Within ML-HSE06, the (01-1) surface of Ba2V2FeCuO8 (P-1) (from the bulk band edges) is found to have an ionization potential of 4.78 eV.
Within ML-r2SCAN+rVV10 with HSE06 band edges, Pb(001) on ZnO(10−10) (wurtzite structure) is found to have an n-type barrier height of -0.05 eV.